{"formula": "SrPb2Cl6", "sg": "Pmma", "xc": "ML-r²SCAN shifted to the HSE06 gap + SOC", "long-wavelength birefringence": 0.036}
{"formula": "NaLaCl4", "sg": "C2/c", "xc": "ML-r²SCAN+rVV10 shifted to the HSE06 gap", "long-wavelength birefringence": 0.035}
{"formula": "orthorhombic VO(SeO4)", "sg": "Pnma", "xc": "ML-r²SCAN+U shifted to the HSE06 gap", "long-wavelength birefringence": 0.164}
{"formula": "trigonal KScGeCl6", "sg": "P-31c", "xc": "ML-r²SCAN+rVV10 shifted to the HSE06 gap", "long-wavelength birefringence": 0.092}
{"formula": "monoclinic Ag2CrO2F4", "sg": "C2/m", "xc": "ML-r²SCAN shifted to the HSE06 gap", "long-wavelength birefringence": 0.74}
{"formula": "monoclinic Ba3P4O", "sg": "P21/c", "xc": "ML-r²SCAN+rVV10 shifted to the HSE06 gap", "long-wavelength birefringence": 0.27}
{"formula": "orthorhombic SrUO4 (strontium uranate)", "sg": "Imma", "xc": "ML-r²SCAN+U shifted to the HSE06 gap", "long-wavelength birefringence": 0.095}
{"formula": "monoclinic PdRhF5", "sg": "C2/c", "xc": "ML-r²SCAN shifted to the HSE06 gap", "long-wavelength birefringence": 0.259}